Neural-network predictions for real and hypothetical materials (not simulated directly)

Formula & Symmetry & Theory & Tensile modulus [GPa] \\
\hline
Y5RhIn4 & P4/mmm & ML-DFT-r2SCAN & 71 \\
BaTl4S7 & C2 & ML-r²SCAN+rVV10 & 25.9 \\
Y4O3N2 & Cmcm & ML-DFT-r2SCAN & 180 \\
Zr3N & P6222 & ML-DFT-r2SCAN & 176 \\
TiGe7S10O7 & R-3m & ML-DFT-r2SCAN & 36.0 \\
Os6Pa2B & Fm-3m & ML-r²SCAN+rVV10 & 339 \\
Fe3Ru3Ti6AsP5 & P31m & ML-DFT-r2SCAN & 272 \\
Ce2TaTe6 & C2/m & ML-r²SCAN+D4 & 36.5 \\